{"compound": "TiPd5Sb2", "space_group": "I4/mmm", "method": "ML-r²SCAN", "shear modulus [GPa]": 25}
{"compound": "Ra2HCl2O2F", "space_group": "Pnma", "system": "single H ↔ Cl site swap, charge: 0", "method": "ML-r²SCAN", "energy to exchange two nearby atoms [eV]": 2.9}
{"compound": "NiPd on amorphous SiO2", "method": "ML-r²SCAN", "remark": "a learned potential made the glass", "unrelaxed work of separation [J/m²]": 0.5}
{"compound": "Sr2NbO4F", "space_group": "Pbcm", "method": "ML-r²SCAN", "electronic permittivity by r2SCAN": 3.1}
{"compound": "AlSbBr3", "space_group": "P-3", "method": "ML-HSE06", "predicted band gap [eV]": 1.9}
{"compound": "Na-Ag-Sn compound Na2AgSn", "space_group": "F-43m", "method": "ML-r²SCAN", "resistivity at 300 K [μΩ cm]": 18}
{"compound": "copper tantalum vanadium sulfide (Cu6TaVS8)", "space_group": "P-4m2", "method": "ML-r²SCAN", "static dielectric constant": 6.4}
{"compound": "TlSr2AtO6", "space_group": "R3", "method": "ML-r²SCAN", "mean electron effective mass [electron masses]": 0.6}
{"compound": "Bi24SnGeO40", "space_group": "P23", "system": "Bi-on-Ge antisite defect", "method": "ML-HSE06", "remark": "further charges may be stable", "transition level above valence band (+1/0) [eV]": 1.3}
{"compound": "Ba2Na2GePdSe2O10", "space_group": "Pmma", "method": "ML-r²SCAN", "bulk modulus [GPa]": 54}
{"compound": "amorphous Co69Ti16N15", "method": "ML-r²SCAN", "remark": "a learned potential made the glass; the modulus is about 15% above a fully relaxed glass's", "Young's modulus [GPa]": 160}
{"compound": "tantalum gallium silicide (Ta21Ga5Si10)", "space_group": "P2_1/c", "method": "ML-r²SCAN", "shear modulus [GPa]": 115}